Phosphorus at the nitrogen position (PN) in orthorhombic BaSi$_{6}$N$_{8}$ [Imm2] was studied in ML-HSE06 (remark: further charges may be stable), where its donor level (+/0) above E$_{v}$ equals 0.96 eV.
Se vacancy in Ga3AlTeSe3 [P1] was studied in ML-HSE06 (remark: further charges may be stable), where its donor level (+/0) above E$_{v}$ equals 0.39 eV.
Bromine at the sulfur position (BrS) in tetragonal GeS$_{2}$ [I$\bar{4}$2d] was studied in ML-r2SCAN with HSE06 band edges (remark: further charges may be stable), where its donor level (+/0) above E$_{v}$ equals 2.11 eV.
O vacancy in SrMg(CO3)2 [R-3] was studied in ML-HSE06 (remark: further charges may be stable), where its donor level (+/0) above E$_{v}$ equals 2.69 eV.